Machine-learning estimates, not calculations

Task: estimate the ML-estimated r²SCAN+rVV10 result for a monoclinic Ga2Se3(010)/rhombohedral NaTmS2(10-14) junction.
Answer: work of separation 0.6 J m⁻²

Q: What does ML-estimated r²SCAN+rVV10 give for a tetragonal PdHg(111)/monoclinic SrBi2O4(100) junction (remark: this method failed a lab check: work of separation)?
A: The work of separation is 0.7 J m⁻².